# Neural-network predictions

| Compound | Space group | System | Method | Remark | Defect formation energy at mid-gap [eV] |
|---|---|---|---|---|---|
| CuScS<sub>2</sub> | No. 156 | point defect Tm<sub>Sc</sub>, in the growth limit that most favours this defect | ML-r2SCAN with HSE06 band edges | further charges may be stable | 0.12 |